The following values are all machine-learning estimates of the named functional's results, rather than calculations or measurements. Some random noise has been added.

According to ML-predicted r2SCAN+rVV10, the separation energy per unit area (after relaxation, impurity kept on the side that minimizes the energy) for the In(101)-on-ScPO4(100) (zircon structure) interface carrying carbon at a dose of 6.1e14 cm^-2 (remark: this method failed a lab check: a work of adhesion's change between two substrates) equals 0.5 J/m².
In the case of MoB (relaxed from COD 9008953) on SiGe(001) with aluminum on a host lattice site at the interface (remark: an idealized interface), the interfacial dopant segregation energy from ML-predicted DFT-r2SCAN is about -1.37 eV.
The ML-predicted DFT-HSE06 value of the binding energy for neutral defects (energy cost of separating the pair) for the Ag-Mo pair (AgSi–MoSi) in silicon is 0.3 eV.
Result for an O interstitial neighboring a Cr atom occupying a Ge lattice site in rutile GeO2, ML-predicted DFT-HSE06 level, binding energy (positive if they attract) (between neutral defects): 1.2 eV.
For the relaxed interfacial work of separation for the interface between Ag(111) and N-terminated Ta2N(-12-11) (ε-Fe2N structure) containing oxygen at a coverage of 0.40 ML (remark: this method has passed no lab check, and failed one on pairs that react), the ML-predicted r2SCAN+rVV10 value is about 1.1 J/m².
With exchange and correlation described by ML-predicted DFT-r2SCAN, the interfacial dopant segregation energy for the ScPt/SiGe(001) heterointerface hosting tellurium on a host lattice site (remark: an idealized interface) is -2.7 eV.
For reference, the ML-predicted DFT-HSE06 E_bind for neutral defects (isolated defects minus complex) for substitutional antimony on the silicon site next to substitutional antimony on the germanium site in zinc blende Si0.5Ge0.5 (long-range-ordered alloy) is 0.21 eV.
The ML-predicted DFT-r2SCAN data give the segregation energy for a single gold interstitial at the buried interface of Rh2Si-covered Si(111) (remark: an idealized interface) as -2.51 eV.
Using ML-predicted DFT-HSE06, we find that the complex binding energy (neutral pair from neutral constituents, energy cost of separating the pair) for the W–Sc complex (W$_{\mathrm{Ge}}$–Sc$_{\mathrm{Ge}}$) in rutile GeO$_{2}$ is 1.9 eV.
For Ag(111)/TiO2(110) (rutile structure) with 3.5e14 atoms/cm² of hydrogen between film and substrate (remark: this method failed a lab check: a work of adhesion's change between two substrates), ML-predicted r2SCAN+rVV10 gives the impurity-modified work of separation as 0.6 J/m².
According to ML-predicted DFT-r2SCAN, the best-site segregation energy (interface minus semiconductor interior) for a single zinc interstitial at the buried interface of Ni3Ge-covered Si(111) (remark: an idealized interface) equals -2.0 eV.
The binding energy (positive if they attract) (between neutral defects) that ML-predicted DFT-HSE06 assigns to Cd at a substitutional site complexed with Hf in an interstitial position in germanium is about 1.57 eV.
Within the ML-predicted DFT-r2SCAN approximation, the interface segregation energy (referenced to the dopant inside the semiconductor, negative if the best interface site attracts it) for the Te_Si substitutional defect at the interface of Si(001) with an overlayer of Zr2Cu (remark: an idealized interface) takes the value about -2.7 eV.
In ML-predicted DFT-r2SCAN, the segregation energy per dopant atom associated with the Mn_i defect at the Si(110) face beneath a layer of Au2Ga (remark: an idealized interface) is -0.9 eV.
